Formula & Space group & Case & Functional & Result \\
\hline
CH2N6O2 & No. 2 & temperature: 300 K & ML-DFT (r2SCAN) & lattice thermal conductivity κ_pure of isotopically pure material 2.48 W/(m K) \\
Sr2Al2O5 & No. 61 & - & ML-DFT (r2SCAN) & direction-averaged phonon thermal conductivity of the isotopically pure crystal at 300 K from the Boltzmann transport equation with r2SCAN 2.87 W/(m K) \\
Pd2Sn2S15 & No. 60 & temperature: 300 K & ML-r²SCAN+rVV10 & lattice thermal conductivity κ_pure of isotopically pure material 1.67 W/(m K) \\
BaTm2CdO5 & Immm & at 300 K & ML-r²SCAN+U & lattice thermal conductivity κ_pure of isotopically pure material 3.3 W/(m K) \\
Fe(OH)3·H2O & No. 146 & temperature: 300 K & ML-r²SCAN+U & lattice thermal conductivity κ_pure of isotopically pure material 7.1 W/(m K) \\
KCe(NH2)4 & C2/c & - & ML-DFT (r2SCAN) & direction-averaged phonon thermal conductivity of the isotopically pure crystal at 300 K from the Boltzmann transport equation with r2SCAN 1.75 W/(m K) \\
Sr2InTaO6 & No. 14 & - & ML-DFT (r2SCAN) & direction-averaged phonon thermal conductivity of the isotopically pure crystal at 300 K from the Boltzmann transport equation with r2SCAN 4.1 W/(m K) \\
BaZnSbF7 & No. 2 & temperature: 300 K & ML-DFT (r2SCAN) & lattice thermal conductivity κ_pure of isotopically pure material 0.94 W/(m K) \\
Ruddlesden-Popper NaYTiO4 & No. 57 & - & ML-DFT (r2SCAN) & direction-averaged phonon thermal conductivity of the isotopically pure crystal at 300 K from the Boltzmann transport equation with r2SCAN 3.6 W/(m K) \\
Sc2NbSn2MoO12 & No. 6 & temperature: 300 K & ML-r²SCAN+U & lattice thermal conductivity κ_pure of isotopically pure material 8.6 W/(m K) \\
ScAl3SiHgSb6 & No. 64 & - & ML-r²SCAN+rVV10 & direction-averaged phonon thermal conductivity of the isotopically pure crystal at 300 K from the Boltzmann transport equation with r2SCAN 2.26 W/(m K) \\
BaBe2Si2O7 & Pmn21 & - & ML-DFT (r2SCAN) & direction-averaged phonon thermal conductivity of the isotopically pure crystal at 300 K from the Boltzmann transport equation with r2SCAN 6.0 W/(m K) \\
BaTb2Se4 & Pnma & - & ML-r²SCAN+rVV10 & direction-averaged phonon thermal conductivity of the isotopically pure crystal at 300 K from the Boltzmann transport equation with r2SCAN 2.39 W/(m K) \\
Ag2Ru2SnS6 & C2/m & at 300 K & ML-DFT (r2SCAN) & lattice thermal conductivity κ_pure of isotopically pure material 5.6 W/(m K) \\
Mg2Be3Al5N5O5 & No. 51 & temperature: 300 & ML-DFT (r2SCAN) & direction-averaged phonon thermal conductivity of the isotopically pure crystal at 300 K from the Boltzmann transport equation with r2SCAN 35 W/(m K) \\
ordered Mg0.25Zn0.75O & No. 121 & temperature: 300 & ML-DFT (r2SCAN) & direction-averaged phonon thermal conductivity of the isotopically pure crystal at 300 K from the Boltzmann transport equation with r2SCAN 33 W/(m K) \\
Sr2BiInSe5 & No. 36 & temperature: 300 K & ML-r²SCAN+rVV10 & lattice thermal conductivity κ_pure of isotopically pure material 1.10 W/(m K) \\
CdPdPt2O6 & No. 65 & temperature: 300 & ML-DFT (r2SCAN) & direction-averaged phonon thermal conductivity of the isotopically pure crystal at 300 K from the Boltzmann transport equation with r2SCAN 40 W/(m K) \\
NiGaO(BO3) & No. 62 & temperature: 300 K & ML-DFT (r2SCAN) & lattice thermal conductivity κ_pure of isotopically pure material 9.7 W/(m K) \\
Mg2SeS & R3m & - & ML-r²SCAN+rVV10 & direction-averaged phonon thermal conductivity of the isotopically pure crystal at 300 K from the Boltzmann transport equation with r2SCAN 20.5 W/(m K) \\
AgCd2AlS4 & No. 31 & temperature: 300 & ML-DFT (r2SCAN) & direction-averaged phonon thermal conductivity of the isotopically pure crystal at 300 K from the Boltzmann transport equation with r2SCAN 1.85 W/(m K) \\
Cs2LiTaTe4 & No. 70 & - & ML-DFT (r2SCAN) & direction-averaged phonon thermal conductivity of the isotopically pure crystal at 300 K from the Boltzmann transport equation with r2SCAN 0.295 W/(m K) \\
Cd4AsTe2I & No. 2 & temperature: 300 & ML-r²SCAN+rVV10 & direction-averaged phonon thermal conductivity of the isotopically pure crystal at 300 K from the Boltzmann transport equation with r2SCAN 0.62 W/(m K) \\
ordered LiSn0.5Ge0.5S2 & No. 91 & - & ML-r²SCAN+rVV10 & direction-averaged phonon thermal conductivity of the isotopically pure crystal at 300 K from the Boltzmann transport equation with r2SCAN 1.17 W/(m K) \\
Ga4C3 & No. 166 & temperature: 300 K & ML-DFT (r2SCAN) & lattice thermal conductivity κ_pure of isotopically pure material 14.3 W/(m K) \\
ordered Mg0.25Cd0.5Zn0.25Se & No. 82 & temperature: 300 K & ML-DFT (r2SCAN) & lattice thermal conductivity κ_pure of isotopically pure material 5.6 W/(m K) \\
Ag3SiO4 & C2/c & at 300 K & ML-DFT (r2SCAN) & lattice thermal conductivity κ_pure of isotopically pure material 1.39 W/(m K) \\
K2PtTe2 & No. 36 & temperature: 300 & ML-r²SCAN+rVV10 & direction-averaged phonon thermal conductivity of the isotopically pure crystal at 300 K from the Boltzmann transport equation with r2SCAN 1.43 W/(m K) \\
KYRuH6 & No. 216 & temperature: 300 K & ML-DFT (r2SCAN) & lattice thermal conductivity κ_pure of isotopically pure material 10.3 W/(m K) \\
ErNiN & No. 216 & temperature: 300 K & ML-DFT (r2SCAN) & lattice thermal conductivity κ_pure of isotopically pure material 17.9 W/(m K) \\
ScCu3S6O21 & No. 62 & temperature: 300 K & ML-DFT (r2SCAN) & lattice thermal conductivity κ_pure of isotopically pure material 0.88 W/(m K) \\
BeW2N4 & No. 160 & - & ML-DFT (r2SCAN) & direction-averaged phonon thermal conductivity of the isotopically pure crystal at 300 K from the Boltzmann transport equation with r2SCAN 40 W/(m K) \\